Machine-learning estimates, not calculations

ML-predicted r2SCAN gives interstitial Pt atoms in charge state +1 in α-Al2O3 a migration barrier of 1.87 eV.
ML-estimated r2SCAN gives the Sr_Sc–V_Sc complex with charge -4 in Sc2O3 (space group Ia-3) (bixbyite) a kinetic barrier to long-range diffusion of 2.66 eV.